K0.5Ag0.5NbO3/Ba0.5Pb0.5TiO3 on La0.5Bi0.5GaO3(001) by an ML model of a dielectric-dependent hybrid+SOC (remark: this method failed a lab check) => E_c(Ba0.5Pb0.5TiO3) - E_c(K0.5Ag0.5NbO3) 0.43 eV
Mg6Ge7B2Au2O24 [No. 7], Mg_i defect by ML-hybrid DFT (HSE06) (remark: further charges may be stable) => transition level ε(0/+) measured from the VBM 2.23 eV
stack with B oxide between amorphous SiO2 and amorphous HfO2 by ML-DFT (r2SCAN) (remark: a learned potential made the glass; this method failed a lab check; the HfO2 is largely crystalline) => ΔV_th -0.140 V
NaSmS2 [No. 166] by ML-HSEsol => static relative permittivity 13.4
Ni (001) bonded to LiTaO3 (11−20) by ML-r2SCAN+rVV10 with HSE06 band edges => electron barrier height 1.52 eV
YTaO4 (010) surface [No. 12], from the bulk band edges by ML-DFT (r2SCAN) => VBM depth below vacuum 6.53 eV
NaLu12Cu2SbSe4S9 [No. 139] by ML-DFT (r2SCAN) => estimated band gap 0.00 eV
Zr (0001) contact to InSe monolayer by ML-r2SCAN+rVV10 => unrelaxed W_sep 4.92 J/m2
YSbO4 (11-1) surface [No. 15], from the bulk band edges by ML-hybrid DFT (HSE06) => VBM depth below vacuum 7.11 eV
interface between a-Nb0.7P0.3O1.35 and Si by ML-r2SCAN with hybrid band edges (remark: a learned potential made the glass; this method failed a lab check) => conduction band offset (Nb0.7P0.3O1.35 relative to Si) 0.61 eV
BaLaAl2Ge [Cmcm], neutral Ba vacancy, Ba-rich by ML-DFT (r2SCAN) => energy of formation 2.53 eV
BeWSiO6 [P312] by ML-HSE06, on the structure from r2SCAN0 => optical dielectric constant ε_∞ calculated with HSE06 4.68